Predictions of a model fitted to DFT:

Task: estimate the ML-r2SCAN and r2SCAN+rVV10 result for Sr4OBr6 in P63mc.
Answer: static k value 8

Q: What does ML-r2SCAN and r2SCAN+rVV10 give for palladium disulfide in C2/m?
A: The static k value is 18.

Task: estimate the ML-r2SCAN result for B2O6Sr3 in I4/mmm.
Answer: static k value 11

Q: What does ML-r2SCAN+rVV10 give for CaS2Sb2Se2 in Pna21?
A: The static k value is 43.

Task: estimate the ML-r2SCAN result for CaLi2S4Ti in I-42m.
Answer: static k value 10

Task: estimate the ML-HSEsol result for MgS4Zn3 in I-42m.
Answer: static k value 8

Task: estimate the ML-r2SCAN result for B2Be2N5P in C2.
Answer: static k value 9

Task: estimate the ML-r2SCANh result for CaCdSi2P4 in I-4.
Answer: static k value 14